Estimated by a model fitted to DFT

A defect pair of a substitutional O impurity and a substitutional C impurity (OGe–CGe) in Ge-I was studied in ML-hybrid DFT (HSE06), where its pair binding energy for C_Ge× + O_Ge× → (C_Ge–O_Ge)× (positive = bound) equals 0.82 eV. Within ML-hybrid DFT (HSE06), a defect pair of a vacancy on the O sublattice and Li on the In site (VO–LiIn) in bixbyite In₂O₃ is found to have a pair binding energy for Li_In′′ + V_O•• → (Li_In–V_O)× (positive = bound) of 2.26 eV.